Fm-3m Al(100) on Pm-3m BaSnO3(110) by ML-r²SCAN+rVV10 => shortest interfacial contact distance 1.77 Å
GeS(001)/BaSnO3(100) by ML-r²SCAN+rVV10 => shortest interfacial contact distance 1.88 Å
BaSe(100)/ZnAl2Te4(100) by ML-r²SCAN+rVV10 => shortest interfacial contact distance 3.61 Å
SrZnF4(101)/MgF2(100), coincidence cell 2 by ML-r²SCAN+rVV10 => shortest interfacial contact distance 1.91 Å
GaSb(100)/HgCdTe2(001) [zincblende (100)] by ML-r²SCAN+rVV10 => shortest interfacial contact distance 2.67 Å
Cmce Ga(100) on Cmcm CrB(111) by ML-r²SCAN+rVV10 => shortest interfacial contact distance 2.16 Å
BaAu2P4(011)/CdTe(100), coincidence cell 2 by ML-r²SCAN+rVV10 => shortest interfacial contact distance 2.50 Å
tetragonal MoO2(100)/cubic C(111), coincidence cell 2 by ML-r²SCAN+rVV10 => shortest interfacial contact distance 1.44 Å
ScAlN2(110) [wurtzite (10-10)]/KCl(100), coincidence cell 2 by ML-r²SCAN+rVV10 => shortest interfacial contact distance 2.57 Å
MgO(100)/triclinic HfZrO4(110) [baddeleyite (110)] by ML-r²SCAN+rVV10 => shortest interfacial contact distance 2.04 Å
P-3m1 PtTe2(0001) on Pm-3m ScRh3(111) by ML-r²SCAN+rVV10 => shortest interfacial contact distance 2.57 Å
SrNbO3(100)/Cu2SiSe3(010) by ML-r²SCAN+rVV10 => shortest interfacial contact distance 1.99 Å
NiSi2(110)/TiAl(101) by ML-r²SCAN+rVV10 => shortest interfacial contact distance 2.46 Å
RuAl(100)/CaF2(111) by ML-r²SCAN+rVV10 => shortest interfacial contact distance 2.17 Å
AlAs(110)/CdTe(100) by ML-r²SCAN+rVV10 => shortest interfacial contact distance 2.61 Å
cubic HfO2(110)/Ca3BN3(110) by ML-r²SCAN+rVV10 => shortest interfacial contact distance 2.11 Å
OsP2(101)/InOF(100) by ML-r²SCAN+rVV10 => shortest interfacial contact distance 1.71 Å
P-3m1 SiTe2(0001) on Fm-3m Co2FeSi(100), fit 3 by ML-r²SCAN+rVV10 => shortest interfacial contact distance 2.42 Å
Ag(111)/Ag3PO4(100) by ML-r²SCAN+rVV10 => shortest interfacial contact distance 2.37 Å
SrSi6N8(010)/RbDyS2(0001) by ML-r²SCAN+rVV10 => shortest interfacial contact distance 3.21 Å
Li2S(110)/RbNdS2(10-14), coincidence cell 2 by ML-r²SCAN+rVV10 => shortest interfacial contact distance 2.46 Å
IrO2(100)/BaCu2O2(001) by ML-r²SCAN+rVV10 => shortest interfacial contact distance 1.90 Å
Pnma Sb2S3(100) on P-3m1 Mg3Nb6O11(01-12) by ML-r²SCAN+rVV10 => shortest interfacial contact distance 2.32 Å
C2/m Y2Si2O7(110) on P-3m1 SrMg2As2(0001) by ML-r²SCAN+rVV10 => shortest interfacial contact distance 1.98 Å
fcc Co(100)/BaNb2O6(021) by ML-r²SCAN+rVV10 => shortest interfacial contact distance 1.95 Å
Mo2C(101)/cubic ZrO2(111) by ML-r²SCAN+rVV10 => shortest interfacial contact distance 2.07 Å
CdTe(110)/MgGeN2(100) by ML-r²SCAN+rVV10 => shortest interfacial contact distance 2.16 Å
YAlO3(100)/CuGaSe2(110) by ML-r²SCAN+rVV10 => shortest interfacial contact distance 1.87 Å
CaSe(100)/BaPdS2(110) by ML-r²SCAN+rVV10 => shortest interfacial contact distance 2.97 Å
Fm-3m LiBr(100) on P-3m1 CaI2(0001) by ML-r²SCAN+rVV10 => shortest interfacial contact distance 3.67 Å
P42/mnm TiO2(100) on F-43m CdSe(110) by ML-r²SCAN+rVV10 => shortest interfacial contact distance 2.33 Å
PtCoO2(01-12)/Zr2N2S(0001) by ML-r²SCAN+rVV10 => shortest interfacial contact distance 1.93 Å